| formula | symmetry | theory | result |
|---|---|---|---|
| Ag1 Al4 Li3 Se15 Sn3 Zn1 | P-1, triclinic | ML-r²SCAN | ion-clamped dielectric constant (r²SCAN) 5.73 |
| Fr2RbAgF6 | Fm-3m | ML-r²SCAN | ε∞ 2.78 |
| Co1 K1 O8 S2 | P-1, triclinic | ML-HSE06 | ε∞ 3.01 |
| Be3 Ga3 In3 S4 Se8 | Pbca, orthorhombic | ML-r²SCAN | ion-clamped dielectric constant (r²SCAN) 6.23 |